Estimated by a model fitted to DFT

estimated r2SCAN+rVV10 gives hexagonal AlB$_{2}$(10$\bar{1}$1) on top of 3C-Ag(111) a work of separation per unit area of 1.78 J/m². estimated r2SCAN+rVV10 predicts that rhombohedral Ni$_{3}$S$_{2}$(01$\bar{1}$2) on top of rhombohedral Pd$_{20}$Te$_{7}$(01$\bar{1}$2) has a work of separation per unit area of 2.1 J/m². estimated r2SCAN+rVV10 predicts that P6/mmm YbSi2(10-11) on P21212 Pd7Se4(100) has a work of separation per unit area of 2.59 J/m². estimated r2SCAN+rVV10 predicts that Fm-3m Ac(111) on Pna21 BeSiN2(010) (remark: this method failed a lab check: work of separation) has a work of separation per unit area of 2.18 J/m². estimated r2SCAN+rVV10 gives tetragonal Zr$_{3}$GeO$_{8}$(001) on top of rhombohedral NaYS$_{2}$(10$\bar{1}$4) a work of separation per unit area of 0.89 J/m². estimated r2SCAN+rVV10 gives inverse perovskite Ti$_{3}$AlN(111) on top of cubic SrHg(111) a work of separation per unit area of 2.18 J/m². estimated r2SCAN+rVV10 gives trigonal GaPO$_{4}$(10$\bar{1}$2) on top of trigonal GeO$_{2}$(10$\bar{1}$1) a work of separation per unit area of 1.68 J/m². estimated r2SCAN+rVV10 gives the Ti-ended Ti$_{3}$SiC$_{2}$(0001)–NiAl(110) interface (remark: this method has passed no lab check, and failed one on pairs that react) an interface separation energy of 4.09 J/m². estimated r2SCAN+rVV10 gives Pm-3m LaZn(110) on Pnma Ba3GeO(010) (remark: this method failed a lab check: work of separation) a work of separation per unit area of 0.96 J/m². estimated r2SCAN+rVV10 gives the Nb-ended Nb$_{2}$AlC(0001)–Al(111) interface (remark: this method has passed no lab check, and failed one on pairs that react) an interface separation energy of 3.96 J/m². estimated r2SCAN+rVV10 predicts that CuAu-type NbIr(101) on top of trigonal Ho$_{2}$O$_{2}$Se(01$\bar{1}$1) (remark: this method failed a lab check: work of separation) has a work of separation per unit area of 1.8 J/m². estimated r2SCAN+rVV10 gives MgCu2-type HfMo$_{2}$(100) on top of cubic BaO(100) (remark: this method failed a lab check: work of separation) a work of separation per unit area of 2.33 J/m². estimated r2SCAN+rVV10 predicts that low-BaSi$_{2}$O$_{5}$(100) on top of tetragonal CdAs$_{2}$(100) has a work of separation per unit area of 0.88 J/m². estimated r2SCAN+rVV10 gives orthorhombic TiSi(110) on top of cubic Pd$_{16}$S$_{7}$(110) a work of separation per unit area of 3.43 J/m². estimated r2SCAN+rVV10 predicts that monoclinic Ni$_{3}$Sn$_{4}$(001) on top of α-Tl(0001) has a work of separation per unit area of 1.25 J/m². estimated r2SCAN+rVV10 predicts that the YAlO$_{3}$(001)–Ag(001) interface (remark: this method failed a lab check: a work of adhesion's change between two substrates) has an interface separation energy of 0.92 J/m². estimated r2SCAN+rVV10 predicts that orthorhombic LaAsTe(001) on top of tetragonal AgLaOS(001) has a work of separation per unit area of 1.57 J/m². estimated r2SCAN+rVV10 predicts that the LaPO$_{4}$(001)–Ce(001) interface (remark: this method failed a lab check: a work of adhesion's change between two substrates) has an interface separation energy of 1.19 J/m². estimated r2SCAN+rVV10 gives Im-3m Ta(111) on Pm-3m ThRh3(100) a work of separation per unit area of 5.98 J/m². estimated r2SCAN+rVV10 gives double perovskite Ca$_{3}$WO$_{6}$(010) on top of tetragonal Ga$_{2}$AsP(100) [zincblende (110)] a work of separation per unit area of 1.33 J/m². estimated r2SCAN+rVV10 gives P6/mmm NdGa2(10-11) on Im-3m W(110) a work of separation per unit area of 3.5 J/m². estimated r2SCAN+rVV10 gives trigonal BaSb$_{2}$O$_{6}$(11$\bar{2}$0) on top of high-temperature BaSiO$_{3}$(001) a work of separation per unit area of 0.78 J/m². estimated r2SCAN+rVV10 predicts that rhombohedral PtTe(0001) on top of hexagonal SrP(10$\bar{1}$0) (remark: this method failed a lab check: work of separation) has a work of separation per unit area of 0.93 J/m². estimated r2SCAN+rVV10 predicts that Pnma Sb2S3(101) on R-3c LaAlO3(11-20) has a work of separation per unit area of 0.54 J/m². estimated r2SCAN+rVV10 predicts that hexagonal Tc(10$\bar{1}$0) on top of orthorhombic PtGe(001) has a work of separation per unit area of 3.38 J/m². estimated r2SCAN+rVV10 predicts that monoclinic Pd$_{7}$Se$_{2}$(100) on top of cubic MgPd(100) has a work of separation per unit area of 2.71 J/m². estimated r2SCAN+rVV10 gives cubic HoTe(100) on top of B2 SmRh(111) a work of separation per unit area of 2.01 J/m². estimated r2SCAN+rVV10 gives Pbam Ru5Si3(010) on C2/m Ni3Sn4(001) a work of separation per unit area of 3 J/m². estimated r2SCAN+rVV10 predicts that CsCl-type HoRh(100) on top of rhombohedral BaTiF$_{6}$(01$\bar{1}$2) (remark: this method failed a lab check: work of separation) has a work of separation per unit area of 1.48 J/m². estimated r2SCAN+rVV10 gives orthorhombic Cu$_{2}$SnTe$_{3}$(010) on top of cubic Gd$_{3}$Ga$_{5}$O$_{12}$(110) (remark: this method failed a lab check: work of separation) a work of separation per unit area of 0.66 J/m². estimated r2SCAN+rVV10 gives cubic V$_{3}$Sb(110) on top of hexagonal NbAu$_{2}$(11$\bar{2}$0) a work of separation per unit area of 4.42 J/m². estimated r2SCAN+rVV10 gives Fm-3m NbN(100) on P6/mmm LaGa2(0001) a work of separation per unit area of 1.8 J/m².